Hf4BN2 (R-3m), neutral N vacancy (V_{N}), nitrogen chemical potential at its upper limit
functional: ML-DFT (r2SCAN)
energy of formation: 4.21 eV

Pr4NS3Cl3 (P6_3mc)
functional: ML-DFT (r2SCAN)
compression modulus: 58 GPa

amorphous As37Ge9Se54
functional: ML-r²SCAN+D3
remark: a learned potential made the glass
predicted band gap E_g excluding band-tail states: 1.70 eV

AgHg2InS4 (Cm), P substitutional on S (P_{S})
functional: an ML model of the study of a defect (r²SCAN+rVV10, against HSE06's band edges)
remark: further charges may be stable
mid-gap defect formation energy in the most favourable chemical-potential limit: 1.37 eV

Pb dissolved in Au at 600 K
functional: ML-DFT (r2SCAN)
ΔG_seg at grain boundaries: -0.47 eV

hexagonal WS2 (0001) grown on cubic Cu3VS4 (100)
functional: ML-r²SCAN+rVV10
remark: this method failed a lab check
ideal work of separation: 0.58 J/m²

Si2Hf6Co (I4/mmm)
functional: ML-DFT (r2SCAN)
shear modulus G: 65 GPa

orthorhombic SiSe2 (010) grown on tetragonal Si3Ge (210) [diamond structure (310)], lattice match 2
functional: ML-r²SCAN+rVV10
remark: this method failed a lab check
ideal work of separation: 0.27 J/m²

gallium(III) antimonide (GaSb) (P6_3mc), Sb vacancy (V_{Sb}), at the chemical potential limit most favorable to the defect
functional: ML-r²SCAN+rVV10 with HSE06 band edges
remark: further charges may be stable
formation energy with the Fermi level at midgap: 2.37 eV

MnFeMg2 (I4/mmm), (111) surface
functional: ML-DFT (r2SCAN)
electron work function: 3.61 eV

Th2Se3S3 (P2_1/m), neutral Se vacancy (V_{Se}), selenium chemical potential at its upper limit
functional: ML-HSE06+D3
energy of formation: 0.59 eV

Ti2VRh (P4/mmm)
functional: ML-DFT (r2SCAN)
predicted energy band gap: 0.00 eV

Hf2ZrN (C222_1)
functional: ML-DFT (r2SCAN)
shear modulus G: 83 GPa

amorphous Zr32Y21Au36B11
functional: ML-DFT (r2SCAN)
remark: a learned potential made the glass; the modulus is about 15% above a fully relaxed glass's
E: 71 GPa

Pr2Y4Mg3Mn2Sn4 (Pm)
functional: ML-DFT (PBEsol)
ρ(300 K): 145 uOhm cm

Sr6Ca3Ir(011) (Cmcm)
functional: ML-DFT (r2SCAN)
electron work function: 2.61 eV

Cu (111) deposited on CaO (001) (rock salt structure)
functional: ML-r²SCAN+rVV10 with HSE06 band edges
n-type barrier height: 2.85 eV

Mg2In3NiPd4 (Fm-3m)
functional: ML-hybrid DFT (HSE06)
predicted energy band gap: 0.00 eV

orthorhombic Sb2Se3 (100) grown on rhombohedral RbLaO2 (10-14)
functional: ML-r²SCAN+rVV10
remark: this method failed a lab check
ideal work of separation: 0.37 J/m²

Nb2CSe (P63/mmc)
functional: ML-DFT (r2SCAN)
ρ(300 K): 41.6 uOhm cm

SiAlOxNy glass (Si:Al = 53:47, O:N = 70:30)
functional: ML-DFT (r2SCAN)
remark: a learned potential made the glass
static relative permittivity: 7.32

Al3ZrGa4 (Imm2), (001) surface
functional: an ML model of the study of adsorption in HSE06 (starting from r²SCAN's structures)
energy of oxygen adsorption with the Heyd–Scuseria–Ernzerhof (HSE06) functional: -0.70 eV

Au (001) deposited on Al-terminated V2AlC (0001) (211 MAX structure)
functional: ML-r²SCAN+rVV10
remark: this method failed a lab check
ideal work of separation: 3.29 J/m²

Ca2Ag2In(110) (Immm)
functional: ML-DFT (r2SCAN)
electron work function: 3.00 eV

Li5CuS3 (C2/c), Er substitutional on Li (Er_{Li})
functional: an ML model of the study of a defect (r²SCAN+rVV10, against HSE06's band edges, with one trapped carrier's self-interaction removed)
remark: further charges may be stable
mid-gap defect formation energy in the most favourable chemical-potential limit: 3.08 eV

Sr3NiPdO6 (R-3c)
functional: ML-DFT (r2SCAN)
effective mass of electrons: 8.9 m_0

crystalline Zr3Nb/Al2O3 interface
functional: ML-DFT (r2SCAN)
remark: a learned potential made the glass; this method failed a lab check
effective workfunction Φ_eff: 3.67 eV

SrCaRh(311) (Pmma)
functional: ML-DFT (r2SCAN)
electron work function: 2.68 eV

Nb2V3Mn (P63/mmc)
functional: ML-DFT (r2SCAN)
plasma frequency ω_p: 2.98 eV

Pb (110)/WSi2N4 monolayer contact
functional: ML-r²SCAN+rVV10 with HSE06 band edges
remark: this method failed a lab check
n-type barrier height: 0.63 eV

LaAgTe2 (Pbcm)
functional: ML-r²SCAN+rVV10
effective mass of electrons: 0.63 m_0

BaSrBe4N4 (P4/mmm), Si on N's site
functional: ML-hybrid DFT (HSE06)
remark: further charges may be stable
charge-state transition level (0/-) referenced to the VBM: 1.95 eV